Properties predicted by machine learning for real and hypothetical materials (not calculations)

We ran ML-r2SCAN with HSE06 band edges on O vacancy in Ba2NiWO6 (P-1) (remark: further charges may be stable) and found that its (+/0) CTL above the VBM is 3.45 eV.